Compound & Space group & Functional & Hole effective mass mp* [m0] \\
\hline
Hf4AgLaBa2O12 & Pm & ML-DFT-r2SCAN & 3.9 \\